Calculated results with some random noise added

1. beta-Ga2O3 in C2/m, one Ti atom in place of a host Ga atom as a nearest neighbour of the N-on-O substitution: approximate HSE06 transition level below conduction band (+2/+1) 2.43 eV
2. α-Ge, C_Ge-V_Ge pair: approximate HSE06 transition level above valence band (-1/-2) -0.3 eV